Compound  Symmetry  Theory  Average interband contribution to Im(ε) in the 800–2500 nm range
AcCoPN  #129  ML-r2SCAN  6.6